Neural-network predictions for possibly hypothetical materials (not first-principles results):

Task: estimate the ML-r²SCAN+rVV10 with HSE06 band edges result for ML MoSi2N4 contacted by Ni(100) (remark: this method failed a lab check).
Answer: electron Schottky barrier 0.0 eV

Task: estimate the ML-r²SCAN+rVV10 with HSE06 band edges result for ML BiOCl contacted by WSi2(110) (remark: this method failed a lab check).
Answer: electron Schottky barrier -0.4 eV